Surrogate-model predictions

When P_{Si}–H_{i} in Si is calculated with ML-predicted HSE (remark: shallow levels aren't counted), the (0/2+) thermodynamic transition level above the valence band edge is 0.08 eV.
We ran ML-predicted HSE on In_{Cd}–Mn_{i} in CdTe (remark: shallow levels aren't counted) and found that its (0/+) thermodynamic transition level above the valence band edge is 1.46 eV.
When a complex of substitutional zinc on the boron site and a boron monovacancy in zinc blende boron nitride is calculated with surrogate HSE (remark: shallow levels aren't counted), the (0/+) thermodynamic transition level above the valence band edge is 0.32 eV.
When Be on Hf's site next to Ta on Zr's site in HfZrO4 (Pc) (an ordered alloy) is calculated with ML-HSE (remark: shallow levels aren't counted), the (3−/2−) thermodynamic transition level above the valence band edge is 5.32 eV.